Formula  Symmetry  Case  Method  Remark  Result
orthorhombic As2Sr3  No. 63  -  ML-r²SCAN+rVV10  -  directionally averaged lattice thermal conductivity κ_l at 300 K for a monoisotopic composition (Peierls–Boltzmann equation, r2SCAN) 1.32 W/(m K)
orthorhombic CPtZr3(121) surface  No. 62  -  ML-r²SCAN+rVV10  -  surface energy γ 2.42 J/m^2
monoclinic N12Rb6Sc3SrTeY3  No. 10  -  ML-r²SCAN+rVV10  -  formation enthalpy -1.02 eV/atom
monoclinic Li3Sn2Te6Y  No. 12  -  ML-DFT-HSE06  -  predicted E_gap 0.00 eV
triclinic Ge2S16Se13W8(100) surface  No. 2  -  ML-DFT-r2SCAN  -  ionization potential (IP) 5.30 eV
Ce6Sn2CN  Imm2  -  ML-DFT-r2SCAN  -  plasma energy 1.38 eV
K2PtTe2  Immm  -  ML-DFT-HSE06  -  predicted E_gap 1.50 eV
monoclinic Au2CuSn  No. 12  -  ML-DFT-r2SCAN  -  plasma energy 6.92 eV
cubic BiCl6Cs2Li(110) surface  No. 225  -  ML-r²SCAN+rVV10  -  ionization potential (IP) 6.87 eV
monoclinic AlO8RbTi3  No. 8  -  ML-DFT-r2SCAN  -  modulus of rigidity 66 GPa
ScIr2 on 6H-SiC(0001)  -  -  ML-DFT-r2SCAN  -  γ_int 0.94 J/m^2
TiN(001) on CaO(110) (rock salt structure)  -  -  ML-r²SCAN+rVV10 with HSE06 band edges  -  Φ_Bn 1.40 eV
triclinic CrF16Mo4Sc3  No. 1  -  ML-PBEsol+U  -  electronic contribution to the dielectric constant 2.92
amorphous GaGeSbSe (atomic ratio Ga:Ge:Sb:Se = 9:44:7:40)  -  -  ML-DFT-r2SCAN  a learned potential made the glass  static relative permittivity 21.4
triclinic Cd7Hg4Mg28Te40Zn  No. 2  -  ML-DFT-r2SCAN  -  electronic contribution to the dielectric constant from r2SCAN 6.00
orthorhombic Cd2IrLa(131) surface  No. 63  -  ML-r²SCAN+rVV10  -  work function φ 3.65 eV
triclinic InMo3Na8O16  No. 2  -  ML-DFT-r2SCAN  -  compression modulus 39.7 GPa
junction between Si0.6875Ge0.3125 and In0.125Ga0.875As, strained to Ge (110)  -  -  ML-HSE06+SOC  this method failed a lab check  E_c(In0.125Ga0.875As) - E_c(Si0.6875Ge0.3125) 0.12 eV
monoclinic CaGa4Mn3O12  No. 12  -  ML-r²SCAN+U  -  formation enthalpy -2.21 eV/atom
junction between GaP and In0.25Al0.5Ga0.25Sb, strained to InAs (001)  -  -  ML-HSE06+SOC  this method failed a lab check  E_v(GaP) - E_v(In0.25Al0.5Ga0.25Sb) -0.34 eV
hexagonal Ge3LaNb(0001) surface  No. 194  -  ML-DFT-r2SCAN  -  surface energy γ 1.31 J/m^2
KCo4Ga6  P4/mmm  -  ML-r²SCAN, quasi-harmonic to first order  -  r2SCAN-calculated average linear thermal expansivity at T = 300 K 16.7 10⁻⁶/K
monoclinic AlCa3N3  No. 14  Au-on-Al substitution  ML-DFT-HSE06  further charges may be stable  (0/-) acceptor level above the valence band 1.57 eV
rhombohedral RbSe2Tb  No. 166  -  ML-r²SCAN+rVV10  -  effective mass of holes 0.70 m0
monoclinic HoO4Ta  No. 15  N-on-O substitution  ML-r²SCAN with HSE06 band edges  further charges may be stable; 4f levels left out  (0/-) acceptor level above the valence band 1.90 eV
junction between Zn0.25Cd0.5Mg0.25Se and Cd0.3125Mg0.6875S0.625Se0.375, strained to CdS0.6875Se0.3125 (110)  -  -  ML-HSE06+SOC  this method failed a lab check  E_c(Cd0.3125Mg0.6875S0.625Se0.375) - E_c(Zn0.25Cd0.5Mg0.25Se) 0.34 eV
Rh(001) in contact with B-ended HfB2(0001) (aluminium diboride type)  -  -  ML-r²SCAN+rVV10  this method failed a lab check  interfacial work of separation 5.68 J/m^2
Sb2PO5(OH) (2L)  -  -  ML-r²SCAN+rVV10  this method failed a lab check  work of adhesion 0.318 J/m^2
cubic HfIrMnTi(111) surface  No. 216  -  ML-DFT-r2SCAN  -  work function φ 3.49 eV
junction between Hg0.5625Mg0.4375Te and HgSe, strained to Zn0.5Cd0.5Te (001)  -  -  ML-HSE06+SOC  this method failed a lab check  E_c(HgSe) - E_c(Hg0.5625Mg0.4375Te) -1.17 eV
junction between GaAs and In0.1875Al0.75Ga0.0625P, strained to AlP (110)  -  -  ML-HSE06+SOC  this method failed a lab check  E_c(In0.1875Al0.75Ga0.0625P) - E_c(GaAs) -0.30 eV
tetragonal GaRh2Si2  No. 139  -  ML-DFT-r2SCAN  -  plasma energy 5.17 eV